# Approximate values from a learned model (not first-principles results)

Formula  Symmetry  Theory  Threshold energy for direct absorption of 10 per micrometer [eV]
NaHoSe₂  #166  ML-r2SCAN shifted to the HSE06 gap  3.69
Se₂HfS₁₀  #18  ML-r2SCAN+rVV10 shifted to the HSE06 gap  2.96
AlO₂H  #63  ML-r2SCAN+U shifted to the HSE06 gap  8.63
W₂NCl₈  #2  ML-r2SCAN+U+rVV10 shifted to the HSE06 gap  1.87
TlClO4  Pnma  ML-r2SCAN shifted to the HSE06 gap  6.83
K₃PaMg₂Se₆  #12  ML-r2SCAN shifted to the HSE06 gap  3.28
KRbMo2SeBr8O  P-1  ML-r2SCAN+U+rVV10 shifted to the HSE06 gap  2.57
RbMgF₃  #194  ML-r2SCAN shifted to the HSE06 gap  10.11
Cs₂PaCr₂Ga₃S₁₂  #8  ML-r2SCAN+rVV10 shifted to the HSE06 gap  2.07
HgCoCl₄  #20  ML-r2SCAN+U+rVV10 shifted to the HSE06 gap  4.21
Rb2Tl2NpTe4  C2/m  ML-r2SCAN+rVV10 shifted to the HSE06 gap  1.77
Na2Sb(SO4)F3  Cmce  ML-r2SCAN shifted to the HSE06 gap  6.29
KCuCl₃  #72  ML-r2SCAN+U shifted to the HSE06 gap  2.70
SrCa₂PAs  #99  ML-r2SCAN+rVV10 shifted to the HSE06 gap  2.89
RbMoH₆  #166  ML-r2SCAN+rVV10 shifted to the HSE06 gap  1.80
Cu₂SiS₃  #43  ML-r2SCAN shifted to the HSE06 gap  3.12